1. Al2O3 [R-3c], C_Al: ML-r2SCAN with HSE06 band edges (remark: further charges may be stable) (-/0) defect level above the top of the valence band 5.36 eV
2. Li(110) on TaN(10−10) (tungsten carbide structure): ML-r2SCAN+rVV10 (remark: this method failed a lab check) separation work 2.13 J m-2